Machine-learning estimates, not calculations

With surrogate HSE06 hybrid DFT, we obtain for the (Li_i + Ge_Ga) complex in wurtzite GaN an association energy ((Ge_Ga–Li_i)^•• from Ge_Ga^• + Li_i^•, energy released on pairing) of -0.48 eV.
With surrogate HSE06 hybrid DFT, we obtain for the (Va_O + Na_Hf) complex in o-HfO2 in Pca21 an association energy (Fermi level at the conduction band minimum, energy released on pairing) of -0.43 eV.
With ML-estimated HSE06 hybrid DFT, we obtain for the (S_Si + Mg_Si) complex in Si-I an association energy ((Mg_Si–S_Si)^• from Mg_Si′ + S_Si^••, energy released on pairing) of 2.26 eV.
Calculations on the (Ti_Si + Bi_Si) complex in 4H-SiC in P63mc with ML-HSE06 hybrid DFT yield an association energy ((Bi_Si–Ti_Si)′ from Bi_Si′ + Ti_Si^×, energy released on pairing) of 0.26 eV.
With estimated HSE06 hybrid DFT, we obtain for Ag on Al's site next to Se on O's site in alpha-Al2O3 in R-3c an association energy (Fermi level at the conduction band minimum, energy released on pairing) of 0.54 eV.
With estimated HSE06 hybrid DFT, we obtain for K on Ga's site next to Si on Ga's site in InGaZnO4 in P2/m (an ordered alloy) an association energy ((K_Ga–Si_Ga)^• from K_Ga^× + Si_Ga^•, energy released on pairing) of 0.66 eV.
With surrogate HSE06 hybrid DFT, we obtain for the (F_i + Ca_W) complex in 2H-WS2 an association energy (neutral defects, energy released on pairing) of 1.09 eV.
Calculations on the (Si_Zr + Ni_Zr) complex in monoclinic ZrO2 with surrogate HSE06 hybrid DFT yield an association energy ((Ni_Zr–Si_Zr)^•• from Ni_Zr^• + Si_Zr^•, energy released on pairing) of 0.47 eV.
Calculations on the (Cu_i + Ga_Mg) complex in rock salt MgO with estimated HSE06 hybrid DFT yield an association energy ((Ga_Mg–Cu_i)^•• from Ga_Mg^• + Cu_i^•, energy released on pairing) of -0.24 eV.
With surrogate HSE06 hybrid DFT, we obtain for the (Cl_i + Ge_Y) complex in cubic Y2O3 an association energy (neutral defects, energy released on pairing) of 2.57 eV.
Calculations on the (Te_Ge + C_Ge) complex in diamond-cubic Ge with estimated HSE06 hybrid DFT yield an association energy ((C_Ge–Te_Ge)^× from C_Ge^× + Te_Ge^•• + 2 e⁻, energy released on pairing) of 0.42 eV.
Calculations on the (N_i + La_Ge) complex in alpha-quartz GeO2 with estimated HSE06 hybrid DFT yield an association energy ((La_Ge–N_i)^• from La_Ge^× + N_i^•, energy released on pairing) of 2.12 eV.